Machine-learning estimates, not calculations

- film of tetragonal MnGa(001) on hexagonal Lu(10-10): ML-predicted r²SCAN+rVV10 ideal work of separation 3.3 J m⁻²
- film of cubic NiAl(110) on TiO2(100) [P42/mnm]: ML-predicted r²SCAN+rVV10 (remark: this method failed a lab check: work of separation) ideal work of separation 0.8 J m⁻²
- film of hexagonal Mo2GaC(0001) on hexagonal VB2(10-11): ML-predicted r²SCAN+rVV10 ideal work of separation 4.9 J m⁻²
- film of SiO2(001) [I-42d] on trigonal GaAsO4(01-12): ML-predicted r²SCAN+rVV10 ideal work of separation 2.2 J m⁻²